Machine-learning estimates, not calculations

a HfC (100)/SnS2 (0001) junction was studied in estimated r2SCAN+rVV10 (remark: this method failed a lab check: work of separation), where its work of separation equals 0.82 J m-2. P-6m2 ZrTe(10-10) on Pm-3n Nb3Au(100) was studied in estimated r2SCAN+rVV10, where its work of separation equals 1.71 J m-2. Within estimated r2SCAN+rVV10, a TbHg (111)/ScSi (010) junction is found to have a work of separation of 2.01 J m-2. Within estimated r2SCAN+rVV10, an YIr2 (111)/HfSiO4 (101) junction (remark: this method failed a lab check: work of separation) is found to have a work of separation of 2.13 J m-2. a Mo3B2 (100)/TiO2 (100) (P4_2/mnm) junction was studied in estimated r2SCAN+rVV10 (remark: this method failed a lab check: work of separation), where its work of separation equals 1.91 J m-2. Within estimated r2SCAN+rVV10, Pm-3m Ni3Si(111) on P63/mmc CuS(0001) is found to have a work of separation of 1.99 J m-2. a CaAg (001)/Pt3Si (10-1) junction was studied in estimated r2SCAN+rVV10, where its work of separation equals 2.69 J m-2. Within estimated r2SCAN+rVV10, a TbPO4 (110)/SrTe (100) junction is found to have a work of separation of 0.49 J m-2. a MgTi2O5 (110)/rhombohedral Ga2O3 (01-12) junction was studied in estimated r2SCAN+rVV10, where its work of separation equals 1.55 J m-2. Within estimated r2SCAN+rVV10, a NbB2 (0001)/SrCl2 (111) junction (remark: this method failed a lab check: work of separation) is found to have a work of separation of 0.69 J m-2. Within estimated r2SCAN+rVV10, a Ca2Sn (001)/Cs2S3 (110) junction is found to have a work of separation of 0.99 J m-2. Within estimated r2SCAN+rVV10, a Nb (110)/SrCaSi (100) junction (remark: this method failed a lab check: work of separation) is found to have a work of separation of 1.3 J m-2. a SrAgP (10-12)/PbCl2 (001) junction was studied in estimated r2SCAN+rVV10, where its work of separation equals 0.88 J m-2. Within estimated r2SCAN+rVV10, a HgIn (10-14)/BaF2 (110) junction (remark: this method failed a lab check: work of separation) is found to have a work of separation of 0.46 J m-2. a ZrB12 (100)/BaF2 (111) junction was studied in estimated r2SCAN+rVV10 (remark: this method failed a lab check: work of separation), where its work of separation equals 1.01 J m-2. Within estimated r2SCAN+rVV10, the Be (0001)/TiSi (210) interface (remark: this method has passed no lab check, and failed one on pairs that react) is found to have a work of separation of 2.66 J m-2. Within estimated r2SCAN+rVV10, Fd-3m MgCu2(111) on Pm-3m SmRh(111) is found to have a work of separation of 3.36 J m-2. Pm-3m LuPd(110) on Pbca HfO2(010) was studied in estimated r2SCAN+rVV10 (remark: this method failed a lab check: work of separation), where its work of separation equals 1.95 J m-2. Within estimated r2SCAN+rVV10, a Hf (10-11)/Ni (100) junction is found to have a work of separation of 5.07 J m-2. Within estimated r2SCAN+rVV10, a Fe (110)/Sr3SnO (110) junction is found to have a work of separation of 1.42 J m-2. Within estimated r2SCAN+rVV10, Fm-3m SnF3(110) on P6222 CrSi2(10-10) is found to have a work of separation of 2.22 J m-2. Within estimated r2SCAN+rVV10, a CuBSe2 (110)/cubic C (100) junction is found to have a work of separation of 3.38 J m-2. Within estimated r2SCAN+rVV10, a Mo (100)/Ho (0001) junction is found to have a work of separation of 3.78 J m-2. Pnma PdGe(011) on P-3m1 Ta2C(01-11) was studied in estimated r2SCAN+rVV10, where its work of separation equals 2.57 J m-2.